Ni(111) on LaAlO3(10−14) (rhombohedral perovskite structure)
functional: ML-r²SCAN+rVV10
remark: this method failed a lab check
work of separation W_sep: 1.47 J m⁻²

AuPt4Zr2Ge3 [P-4m2]
functional: ML-r2SCAN
plasma frequency ω_p: 3.56 eV